Machine-learning estimates, not calculations

surrogate HSE06 hybrid DFT run on monoclinic ZrO₂ (P2₁/c), Vac_O-Niᵢ pair finished: E_bind (Fermi energy at mid-gap, > 0 is attractive) = 0.35 eV
ML-estimated HSE06 hybrid DFT run on GaAs, Cu_Ga-Ni_Ga pair finished: E_bind ((Cu_Ga-Ni_Ga)³⁻ formed from Cu_Ga²⁻ + Ni_Ga⁻, > 0 is attractive) = -0.49 eV
surrogate HSE06 hybrid DFT run on monoclinic HfO₂, C_Hf-Cuᵢ pair finished: E_bind ((C_Hf-Cuᵢ)³⁻ formed from C_Hf²⁻ + Cuᵢ⁻, > 0 is attractive) = 3.15 eV
estimated HSE06 hybrid DFT run on α-Al₂O₃ (R3̄c), Cu_Al-Nᵢ pair finished: E_bind ((Cu_Al-Nᵢ)⁰ formed from Cu_Al⁻ + Nᵢ⁺, > 0 is attractive) = 1.43 eV
ML-predicted HSE06 hybrid DFT run on tetragonal SrTiO3 (I4/mcm), Hf on Sr's site next to a vacancy of Sr finished: E_bind ((Hf_Sr-Vac_Sr)²⁺ formed from Hf_Sr²⁺ + Vac_Sr⁰, > 0 is attractive) = 0.22 eV
ML-predicted HSE06 hybrid DFT run on AlN, Cl_N-Hᵢ pair finished: E_bind (Fermi energy at the conduction band edge, > 0 is attractive) = 0.52 eV
ML-predicted HSE06 hybrid DFT run on α-quartz SiO₂ (P3₂21), C_Si-Liᵢ pair finished: E_bind ((C_Si-Liᵢ)⁰ formed from C_Si⁰ + Liᵢ⁰, > 0 is attractive) = 1.89 eV
ML-predicted HSE06 hybrid DFT run on GaN, Si_Ga-Liᵢ pair finished: E_bind ((Si_Ga-Liᵢ)²⁺ formed from Si_Ga⁺ + Liᵢ⁺, > 0 is attractive) = -0.5 eV
surrogate HSE06 hybrid DFT run on monoclinic InGaZnO₄ (P2/m), Fe_Ga-I_O pair, an ordered alloy finished: E_bind (neutral defects, > 0 is attractive) = 1.16 eV
estimated HSE06 hybrid DFT run on 4H-SiC (P6₃mc), Al_Si-Ti_C pair finished: E_bind (neutral defects, > 0 is attractive) = 1.56 eV
ML-HSE06 hybrid DFT run on cubic Sc₂O₃, Ti_Sc-Naᵢ pair finished: E_bind ((Ti_Sc-Naᵢ)⁰ formed from Ti_Sc⁻ + Naᵢ⁺, > 0 is attractive) = 0.68 eV
ML-HSE06 hybrid DFT run on GaP, Be_Ga-Mo_Ga pair finished: E_bind ((Be_Ga-Mo_Ga)⁺ formed from Be_Ga⁻ + Mo_Ga²⁺, > 0 is attractive) = 0.64 eV
surrogate HSE06 hybrid DFT run on rutile GeO₂ (P4₂/mnm), Mg_Ge-Ta_Ge pair finished: E_bind ((Mg_Ge-Ta_Ge)⁻ formed from Mg_Ge²⁻ + Ta_Ge⁺, > 0 is attractive) = 1.15 eV
ML-estimated HSE06 hybrid DFT run on bixbyite Y₂O₃, F_O-Kᵢ pair finished: E_bind ((F_O-Kᵢ)⁰ formed from F_O⁻ + Kᵢ⁺, > 0 is attractive) = 0.64 eV
surrogate HSE06 hybrid DFT run on β-Si₃N₄, B_Si-Y_Si pair finished: E_bind ((B_Si-Y_Si)⁰ formed from B_Si⁰ + Y_Si⁰, > 0 is attractive) = 1.32 eV
ML-estimated HSE06 hybrid DFT run on orthorhombic Si₂N₂O (Cmc2₁), Vac_Si-Niᵢ pair finished: E_bind ((Vac_Si-Niᵢ)⁰ formed from Vac_Si⁰ + Niᵢ⁰, > 0 is attractive) = 4.08 eV
ML-predicted HSE06 hybrid DFT run on beta-Ga₂O₃ (C2/m), C_O-Naᵢ pair finished: E_bind ((C_O-Naᵢ)³⁺ formed from C_O²⁺ + Naᵢ⁺, > 0 is attractive) = -0.57 eV
estimated HSE06 hybrid DFT run on diamond cubic Si (Fd-3m), Hf on Si's site next to interstitial Cl finished: E_bind ((Hf_Si-Clᵢ)⁰ formed from Hf_Si⁰ + Clᵢ⁰, > 0 is attractive) = 0.44 eV
ML-predicted HSE06 hybrid DFT run on zinc-blende SiGe (F4̄3m), As_Si-Naᵢ pair, an ordered alloy finished: E_bind (neutral defects, > 0 is attractive) = 0.16 eV
estimated HSE06 hybrid DFT run on tetragonal rutile SnO₂, Hᵢ-Nᵢ pair finished: E_bind (neutral defects, > 0 is attractive) = 2.06 eV
ML-HSE06 hybrid DFT run on monoclinic HfZrO₄ (Pc), Na_Hf-Ti_Hf pair, an ordered alloy finished: E_bind ((Na_Hf-Ti_Hf)⁻ formed from Na_Hf⁻ + Ti_Hf⁰, > 0 is attractive) = 0.53 eV
ML-HSE06 hybrid DFT run on 2H-WS2 (P63/mmc), Sb on W's site next to interstitial Cl finished: E_bind ((Sb_W-Clᵢ)⁻ formed from Sb_W⁻ + Clᵢ⁰, > 0 is attractive) = 0.2 eV